BaCa3Ge2Se8 in No. 11 was studied in ML-r2SCAN+rVV10, where its valence-band hole effective mass equals 0.88 mₑ.
Rb6PtGe2O2S6 in No. 6 was studied in ML-r²SCAN, where its valence-band hole effective mass equals 8.1 mₑ.